About these data: all values are estimated by a machine-learned model of the named method and are neither calculated nor measured. Some random noise has been added.

The short answer is that the surrogate r²SCAN interfacial segregation energy (energy at the preferred interface site, taking the semiconductor interior as zero) for an interstitial Cl atom at the Si(001) face beneath a layer of CaAl2 (remark: an idealized interface) is about -3.6 eV.
Here the relaxed separation work (lower of the values for leaving the impurity on the film or on the substrate) for an interface holding P impurities at 4.5e14 cm⁻² between Mo(110) and ZrN(110) (rock salt type) (remark: not checked against measurements) is given by surrogate r²SCAN as 2.4 J/m2.
The surrogate HSE06 number for the complex binding energy for neutral defects (> 0 is attractive) of the Co$_{\mathrm{Zn}}$–Ni$_{\mathrm{i}}$ pair in ZnO is 1.90 eV.
Estimated solute segregation energy (energy with the dopant at its preferred interface site less that with it in the semiconductor) for the Ge-on-Si substitution at the boundary between Si(001) and a film of a-Hf2La2O7 (remark: an idealized interface; a learned potential made the glass) (surrogate r²SCAN): -0.3 eV.
The surrogate r²SCAN best-site segregation energy (interface minus semiconductor interior) for the Zn interstitial placed at the TaAl3 (relaxed from COD 4312726)-on-Si(001) interface (remark: an idealized interface) is -0.6 eV.
System: a vacancy of Si next to Fe on Si's site in zinc-blende SiGe (F-43m, an ordered alloy); functional: surrogate HSE06; binding energy of the complex (isolated defects minus complex) for neutral defects: 0.6 eV.
The surrogate HSE06 E_bind for neutral pair from neutral constituents (> 0 is attractive) for an interstitial Au atom complexed with an interstitial Na atom (Auᵢ–Naᵢ) in zinc telluride (ZnTe) is 1.5 eV.
This section concerns Mg on a host lattice site located at the Si(111)/WP2 (relaxed from COD 1537273) boundary (remark: an idealized interface), whose segregation energy per atom (most stable interface position minus a position inside the semiconductor) in surrogate r²SCAN is about -3.8 eV.
[surrogate HSE06] The binding energy (neutral defects, isolated defects minus complex) for P on Ge's site next to Re on Si's site in zinc-blende SiGe (F-43m, an ordered alloy) is 1.9 eV.
For the Mn–Fe complex (Mn(i)–Fe(Si)) in Si (silicon), the complex binding energy (neutral defects, isolated defects minus complex) expected from surrogate HSE06 is about 1.6 eV.
The bulk-to-interface transfer energy (dopant energy at the best interface site minus that in the semiconductor) obtained with surrogate r²SCAN for an interface between ScCu2Ga and Ge(001) containing the C_Ge substitutional defect (remark: an idealized interface) is -1.4 eV.
For a complex of F incorporated on the O sublattice and Si incorporated on the Sc sublattice in C-type Sc2O3, surrogate HSE06 gives the binding energy of the complex (neutral pair from neutral constituents, positive = bound) as 0.79 eV.
Applied to a S–Mg defect pair (S_Te–Mg_Zn) in zincblende TeZn, surrogate HSE06 gives the pairing energy (neutral defects, positive = bound) as 0.8 eV.
The entry for the complex formed when an extra Zr atom between lattice sites joins the Be4V cluster in diamond cubic Si (Fd-3m) records the surrogate HSE06 capture energy (drop in energy on adding one neutral interstitial to the neutral cluster) as 2.6 eV.
For the binding energy (positive if they attract) (between neutral defects) of an oxygen–iron defect pair (O<sub>i</sub>–Fe<sub>Ge</sub>) in zinc blende Si<sub>0.5</sub>Ge<sub>0.5</sub> (F-43m, an ordered alloy), surrogate HSE06 yields about 0.8 eV.
